Estimated by a model fitted to DFT

Crystal, Theory, W_sep [J/m2]
film of orthorhombic Pd₂B(010) on orthorhombic AuSn₄(110), estimated r2SCAN+rVV10, 2.14